# Machine-learning estimates for real and hypothetical materials

At the ML-r2SCAN+U level, the (201) Ni6CrO8 surface (space group Cmmm) (from the bulk band edges) shows an ionization potential of 5.34 eV.